ML estimates for real and hypothetical materials.

an ML model of a dielectric-dependent hybrid with spin–orbit coupling run on β-Al0.75In0.5Ga0.75O3/β-Al1.5In0.5O3 on β-Ga2O3(010) (remark: this method failed a lab check) finished: band offset VBM(β-Al₀.₇₅In₀.₅Ga₀.₇₅O₃) − VBM(β-Al₁.₅In₀.₅O₃) = 0.27 eV
an ML model of a dielectric-dependent hybrid with spin–orbit coupling run on β-(Al₀.₂₅Ga₀.₇₅)₂O₃/β-(Al₀.₆₂₅Ga₀.₃₇₅)₂O₃ heterojunction on β-Ga₂O₃(−201) (remark: this method failed a lab check) finished: band offset VBM(β-Al₀.₅Ga₁.₅O₃) − VBM(β-Al₁.₂₅Ga₀.₇₅O₃) = 0.25 eV
an ML model of a dielectric-dependent hybrid with spin–orbit coupling run on KTaO₃/K₀.₅Ag₀.₅Ta₀.₅Nb₀.₅O₃ heterojunction on KTaO₃(001) (remark: this method failed a lab check) finished: band offset VBM(KTaO₃) − VBM(K₀.₅Ag₀.₅Ta₀.₅Nb₀.₅O₃) = -0.39 eV
an ML model of a dielectric-dependent hybrid with spin–orbit coupling run on BaHf0.75Ti0.25O3/Sr0.5Pb0.5ZrO3 on Ba0.5Pb0.5TiO3(001) (remark: this method failed a lab check) finished: band offset VBM(BaHf₀.₇₅Ti₀.₂₅O₃) − VBM(Sr₀.₅Pb₀.₅ZrO₃) = -1.19 eV
an ML model of a dielectric-dependent hybrid with spin–orbit coupling run on SrZr0.5Ti0.5O3/KNbO3 on KNbO3(001) (remark: this method failed a lab check) finished: band offset VBM(SrZr₀.₅Ti₀.₅O₃) − VBM(KNbO₃) = -0.25 eV
an ML model of a dielectric-dependent hybrid with spin–orbit coupling run on PbTiO₃/PbHf₀.₅Ti₀.₅O₃ heterojunction on BiAl₀.₂₅Sc₀.₇₅O₃(001) (remark: this method failed a lab check) finished: band offset VBM(PbTiO₃) − VBM(PbHf₀.₅Ti₀.₅O₃) = 0.11 eV
an ML model of a dielectric-dependent hybrid with spin–orbit coupling run on β-Al₀.₅In₀.₂₅Ga₁.₂₅O₃/β-AlGaO₃ heterojunction on β-Al₁.₂₅Ga₀.₇₅O₃(010) (remark: this method failed a lab check) finished: band offset VBM(β-Al₀.₅In₀.₂₅Ga₁.₂₅O₃) − VBM(β-AlGaO₃) = 0.18 eV
an ML model of a dielectric-dependent hybrid with spin–orbit coupling run on LaAl0.5Y0.5O3/PbZr0.5Hf0.5O3 on KTaO3(001) (remark: this method failed a lab check) finished: band offset VBM(LaAl₀.₅Y₀.₅O₃) − VBM(PbZr₀.₅Hf₀.₅O₃) = -0.78 eV
an ML model of a dielectric-dependent hybrid with spin–orbit coupling run on Ba₀.₅Sr₀.₅TiO₃/Ba₀.₅Sr₀.₅HfO₃ heterojunction on SrSnO₃(001) (remark: this method failed a lab check) finished: band offset VBM(Ba₀.₅Sr₀.₅TiO₃) − VBM(Ba₀.₅Sr₀.₅HfO₃) = 0.83 eV
an ML model of a dielectric-dependent hybrid with spin–orbit coupling run on NaTa₀.₂₅Nb₀.₇₅O₃/Sr₀.₅Pb₀.₅Sn₀.₅Ti₀.₅O₃ heterojunction on SrTiO₃(001) (remark: this method failed a lab check) finished: band offset VBM(NaTa₀.₂₅Nb₀.₇₅O₃) − VBM(Sr₀.₅Pb₀.₅Sn₀.₅Ti₀.₅O₃) = -0.99 eV
an ML model of a dielectric-dependent hybrid with spin–orbit coupling run on Sr₀.₅Ca₀.₅TiO₃/PbSnO₃ heterojunction on LSAT(001) (remark: this method failed a lab check) finished: band offset VBM(Sr₀.₅Ca₀.₅TiO₃) − VBM(PbSnO₃) = -0.48 eV
an ML model of a dielectric-dependent hybrid with spin–orbit coupling run on Ba₀.₅Ca₀.₅TiO₃/Ba₀.₅Pb₀.₅TiO₃ heterojunction on SrTiO₃(001) (remark: this method failed a lab check) finished: band offset VBM(Ba₀.₅Ca₀.₅TiO₃) − VBM(Ba₀.₅Pb₀.₅TiO₃) = -0.93 eV
an ML model of a dielectric-dependent hybrid with spin–orbit coupling run on AgSbO₃/NaNbO₃ heterojunction on LaScO₃(001) (remark: this method failed a lab check) finished: band offset VBM(AgSbO₃) − VBM(NaNbO₃) = 0.48 eV
an ML model of a dielectric-dependent hybrid with spin–orbit coupling run on β-(Al₀.₇₅Ga₀.₂₅)₂O₃/β-Al₀.₇₅In₀.₂₅GaO₃ heterojunction on β-Ga₂O₃(−201) (remark: this method failed a lab check) finished: band offset VBM(β-Al₁.₅Ga₀.₅O₃) − VBM(β-Al₀.₇₅In₀.₂₅GaO₃) = -0.42 eV
an ML model of a dielectric-dependent hybrid with spin–orbit coupling run on BaSnO3/BiAl0.25Sc0.75O3 on NdScO3(001) (remark: this method failed a lab check) finished: band offset VBM(BaSnO₃) − VBM(BiAl₀.₂₅Sc₀.₇₅O₃) = -1.47 eV
an ML model of a dielectric-dependent hybrid with spin–orbit coupling run on La₀.₅Y₀.₅InO₃/BaSnO₃ heterojunction on LaScO₃(001) (remark: this method failed a lab check) finished: band offset VBM(La₀.₅Y₀.₅InO₃) − VBM(BaSnO₃) = 0.69 eV
an ML model of a dielectric-dependent hybrid with spin–orbit coupling run on AgNbO3/Ca0.5Pb0.5Sn0.75Ge0.25O3 on KTa0.5Nb0.5O3(001) (remark: this method failed a lab check) finished: band offset VBM(AgNbO₃) − VBM(Ca₀.₅Pb₀.₅Sn₀.₇₅Ge₀.₂₅O₃) = -0.02 eV
an ML model of a dielectric-dependent hybrid with spin–orbit coupling run on LaAl₀.₅Sc₀.₅O₃/La₀.₅Bi₀.₅Al₀.₂₅Sc₀.₇₅O₃ heterojunction on BiScO₃(001) (remark: this method failed a lab check) finished: band offset VBM(LaAl₀.₅Sc₀.₅O₃) − VBM(La₀.₅Bi₀.₅Al₀.₂₅Sc₀.₇₅O₃) = -0.74 eV
an ML model of a dielectric-dependent hybrid with spin–orbit coupling run on β-Al₀.₅In₀.₅GaO₃/β-Al₀.₂₅In₀.₂₅Ga₁.₅O₃ heterojunction on β-Al₀.₇₅Ga₁.₂₅O₃(001) (remark: this method failed a lab check) finished: band offset VBM(β-Al₀.₅In₀.₅GaO₃) − VBM(β-Al₀.₂₅In₀.₂₅Ga₁.₅O₃) = 0.24 eV
an ML model of a dielectric-dependent hybrid with spin–orbit coupling run on β-(Al₀.₂₅Ga₀.₇₅)₂O₃/β-Al₀.₇₅In₀.₂₅GaO₃ heterojunction on β-Al₁.₅In₀.₅O₃(001) (remark: this method failed a lab check) finished: band offset VBM(β-Al₀.₅Ga₁.₅O₃) − VBM(β-Al₀.₇₅In₀.₂₅GaO₃) = 0.06 eV
an ML model of a dielectric-dependent hybrid with spin–orbit coupling run on Ba₀.₅Sr₀.₅HfO₃/PbZr₀.₇₅Ti₀.₂₅O₃ heterojunction on CaSnO₃(001) (remark: this method failed a lab check) finished: band offset VBM(Ba₀.₅Sr₀.₅HfO₃) − VBM(PbZr₀.₇₅Ti₀.₂₅O₃) = -1.33 eV
an ML model of a dielectric-dependent hybrid with spin–orbit coupling run on LaScO3/SrSnO3 on K0.5Na0.5TaO3(001) (remark: this method failed a lab check) finished: band offset VBM(LaScO₃) − VBM(SrSnO₃) = 0.79 eV
an ML model of a dielectric-dependent hybrid with spin–orbit coupling run on β-(In₀.₁₂₅Ga₀.₈₇₅)₂O₃/β-(Al₀.₇₅Ga₀.₂₅)₂O₃ heterojunction on β-Al₁.₂₅Ga₀.₇₅O₃(−201) (remark: this method failed a lab check) finished: band offset VBM(β-In₀.₂₅Ga₁.₇₅O₃) − VBM(β-Al₁.₅Ga₀.₅O₃) = 0.60 eV
an ML model of a dielectric-dependent hybrid with spin–orbit coupling run on PbTiO3/LaAl0.5Sc0.5O3 on Ba0.5Pb0.5Zr0.5Ti0.5O3(001) (remark: this method failed a lab check) finished: band offset VBM(PbTiO₃) − VBM(LaAl₀.₅Sc₀.₅O₃) = 1.06 eV